Machine-learning estimates, not calculations

1. 4H-SiC, nearest-neighbour pair of S on the Si sublattice and substitutional As on the C site: ML-predicted HSE06 (remark: shallow levels aren't counted) +3/+2 level, VBM-referenced 0.98 eV
2. monoclinic HfO2, one Ba atom in place of a host Hf atom next to one Br atom in place of a host O atom: ML-estimated HSE06 complex binding energy, Ba_Hf(0) + Br_O(+1) → Ba_Hf–Br_O(+1) 1.28 eV